These calculated values have been blurred a little, so none is exact.

The entry for NaSbO3/Ba0.5Pb0.5Zr0.25Ge0.75O3 on LSAT(001) records the approximate dielectric-dependent hybrid + spin-orbit coupling valence band offset Ev(NaSbO3) − Ev(Ba0.5Pb0.5Zr0.25Ge0.75O3) as -1.63 eV.
Approximate r²SCAN+rVV10 with HSE06 band edges | P21/m V2O5(001) on Fm-3m Xe(100) | conduction band offset Ec(V2O5) − Ec(Xe) | about -5.61 eV
The approximate DFT-HSE06 prediction for the binding energy of the complex (isolated defects minus complex) for neutral pair from neutral constituents of the complex formed by a Be dopant on an Al site and a Be dopant on an Al site in B3 aluminum arsenide is 0.26 eV.
Approximate DFT-HSE06 puts the binding energy of the complex (isolated defects minus complex) for neutral pair from neutral constituents for the complex formed by a substitutional P atom and a substitutional As atom in diamond cubic silicon at -0.02 eV.
The transition level ε(0/-2) measured down from the CBM that approximate DFT-HSE06 assigns to the complex formed by a Sc dopant on a Zr site and a La dopant on a Zr site in m-zirconia (remark: the host may rearrange around La_Zr–Sc_Zr(0)) is 3.9 eV.
Within approximate r²SCAN+rVV10 with HSE06 band edges, the valence band offset Ev(CaSc2O4) − Ev(Hf2N2S) for Pnma CaSc2O4(100) on P-3m1 Hf2N2S(0001) comes to about -1.66 eV.
